Calculated results with some random noise added

Formula & Symmetry & System & Theory & Pairing energy (positive means attraction) for (Al$_{\mathrm{Hf}}$-H$_{\mathrm{i}}$)$^{0}$ from Al$_{\mathrm{Hf}}^{-}$ + H$_{\mathrm{i}}^{+}$ [eV] \\
\hline
o-HfO$_{2}$ & Pca2$_{1}$ & Al-for-Hf substitution neighboring H at an interstitial site (Al$_{\mathrm{Hf}}$–H$_{\mathrm{i}}$) & approximate hybrid DFT (HSE06) & 1.11 \\